Surrogate-model predictions

ML-r2SCAN+rVV10 predicts that Fm-3m LiBr(110) on P42/mnm MgF2(100) has a work of separation of 0.4 J/m².

ML-r2SCAN+rVV10 gives a F-43m SiGe (110)/Pnnm OsSb2 (110) stack a work of separation of 1.6 J/m².